Values estimated by a neural network for materials that may not exist:

With ML-r2SCAN+rVV10, we obtain for two-layer Bi2S3 (bulk space group 2) (remark: this method failed a lab check) a work of adhesion of 0.271 J m-2. With ML-r2SCAN+rVV10, we obtain for a bilayer of Sb3TlSe8 (remark: this method failed a lab check) a work of adhesion of 0.302 J m-2. With ML-r2SCAN+rVV10, we obtain for a bilayer of Nb3SiTe6 (remark: this method failed a lab check) a work of adhesion of 0.360 J m-2. Calculations on bilayer PdTeSe with ML-r2SCAN+rVV10 (remark: this method failed a lab check) yield a work of adhesion of 0.597 J m-2.